formula & symmetry & theory & remark & result \\
\hline
SiScON glass (35.9 at.% Si, 1.5 at.% Sc, 39.4 at.% O and 23.1 at.% N) & - & ML-r2SCAN with HSE06's shift & a learned potential made the glass; this method failed a lab check & estimated E$_{Tauc}$ 4.93 eV \\
C$_{18}$H$_{19}$NO & P$\bar{1}$ & ML-r2SCAN & - & bulk modulus B$_{0}$ 10.6 GPa \\